# Approximate values from a learned model for materials that may not exist (not first-principles results)

When a-Ge14Si68Te18 is calculated with ML-DFT-HSE06 (remark: a learned potential made the glass), the estimated electronic gap not counting tail states is 1.71 eV. When a-Si0.78Al0.15Sc0.07O1.646N0.163 is calculated with ML-DFT-HSE06 (remark: a learned potential made the glass), the estimated band gap Eg including band-tail states is 5.00 eV. We ran ML-DFT-HSE06 on a-As15Ge10S75 (remark: a learned potential made the glass) and found that its estimated electronic gap not counting tail states is 3.01 eV. We ran ML-DFT-HSE06 on amorphous Ge33Sb14S38Te15 (remark: a learned potential made the glass) and found that its estimated electronic gap not counting tail states is 1.77 eV.